Bi3 Cr4 Np3 O18 Sb2 [Fm-3m]; ML-r2SCAN shifted to the HSE06 gap; direct absorption coefficient at 589 nm 0 per μm
C10H9I3N2 [P-1]; ML-r2SCAN+rVV10 shifted to the HSE06 gap; direct absorption coefficient at 589 nm 0 per μm
Br1 H4 Hf1 I1 O9 [Cm]; ML-r2SCAN+U shifted to the HSE06 gap; direct absorption coefficient at 589 nm 0 per μm
Pb2TeI2 [P-3m1]; ML-r2SCAN+rVV10 shifted to the HSE06 gap; direct absorption coefficient at 589 nm 0 per μm
Ga1 Ge6 H6 N1 O3 P1 [P-1]; ML-r2SCAN+rVV10 shifted to the HSE06 gap; direct absorption coefficient at 589 nm 0 per μm
Ca1 Ge1 O8 Se2 [C2]; ML-r2SCAN shifted to the HSE06 gap; direct absorption coefficient at 589 nm 0 per μm
C13H13P3O2S [P-1]; ML-r2SCAN+rVV10 shifted to the HSE06 gap; direct absorption coefficient at 589 nm 0 per μm
Ag2RuSnS4 [I-4]; ML-r2SCAN shifted to the HSE06 gap; direct absorption coefficient at 589 nm 24 per μm
K2FePu3O12 [R-3m]; ML-r2SCAN shifted to the HSE06 gap; direct absorption coefficient at 589 nm 0 per μm
C10H13CuCl3O6 [P-1]; ML-r2SCAN+rVV10 shifted to the HSE06 gap; direct absorption coefficient at 589 nm 0 per μm
Bi14MoO24 [I4/m]; ML-r2SCAN shifted to the HSE06 gap; direct absorption coefficient at 589 nm 0 per μm
Na-La-Sn compound Na10LaSn12 [I-43m]; ML-r2SCAN shifted to the HSE06 gap; direct absorption coefficient at 589 nm 48 per μm